We used a machine-learned model to estimate what the named method would give for every value below; these are not calculations or measurements. Some random noise has been added.

Modelling In(101) deposited over O at an areal density of 11.1 nm^-2 on RuSi(110) (caesium chloride structure) (remark: not checked against measurements) with surrogate r2SCAN, one finds that the work of separation (relaxed separated slabs minus the joined interface, per unit area, with the impurity on its preferred side) is 1.04 J/m².
Modelling polar orthorhombic hafnia-type HfO2(210) coated with Ag(001), with Al at 7.0 atoms per nm² at the boundary (remark: this method failed a lab check: a work of adhesion's change between two substrates) with surrogate r2SCAN+rVV10, one finds that the work of separation (relaxed, with the impurity staying on whichever surface gives the lower energy) is 2.10 J/m2.
For the Cu(111)/YB6(111) (calcium hexaboride structure) interface with N at 0.44 monolayer coverage (remark: not checked against measurements), the film-substrate work of separation (including relaxation, with the impurity remaining on the surface where it is more stable) at the surrogate r2SCAN level of theory is about 1.32 J/m².
For a system consisting of an overlayer of RuAl(110) on TaB(111) (CrB structure) with 3.9 atoms of F per square nanometre at the buried interface (remark: this method has passed no lab check, and failed one on pairs that react), the surrogate r2SCAN+rVV10 relaxed work of separation is 2.5 J/m2.
For a system consisting of B-ended aluminium diboride-type ZrB2(0001) coated with Sb(0001), with O at 3/4 monolayer coverage at the boundary (remark: this method has passed no lab check, and failed one on pairs that react), the surrogate r2SCAN+rVV10 relaxed adhesion energy (work per area to split the interface, minimized over which surface keeps the impurity) is about 0.76 J/m².
